Machine-learning estimates, not calculations

ML-r2SCAN+rVV10 gives Fm-3m NdTe(100) on Cmcm Nb2B3(010) a work of separation of 2.15 J m-2.

ML-r2SCAN+rVV10 predicts that a Ti2GaC (0001) (P63/mmc)/CsPbBr3 (010) (Pnma) stack (remark: this method failed a lab check: work of separation) has a work of separation of 2.34 J m-2.

ML-r2SCAN+rVV10 predicts that an YZn (100) (Pm-3m)/BaMg2Bi2 (0001) (P-3m1) stack (remark: this method failed a lab check: work of separation) has a work of separation of 1.67 J m-2.

ML-r2SCAN+rVV10 gives the Ag (001)/Ca-terminated CaZrO3 (010) interface (remark: this method failed a lab check: a work of adhesion's change between two substrates) a work of separation of 0.81 J m-2.

ML-r2SCAN+rVV10 predicts that an InS (101) (Pnnm)/4H SiC (0001)B stack has a work of separation of 1.74 J m-2.

ML-r2SCAN+rVV10 predicts that a ZrSe2 (0001) (P-3m1)/Y2Si2O7 (110) (C2/m) stack has a work of separation of 0.4 J m-2.

ML-r2SCAN+rVV10 gives the W (110)/ScPO4 (100) interface (remark: this method failed a lab check: a work of adhesion's change between two substrates) a work of separation of 1.01 J m-2.

ML-r2SCAN+rVV10 gives a Li (111) (Im-3m)/VTc (111) (Pm-3m) stack a work of separation of 2.65 J m-2.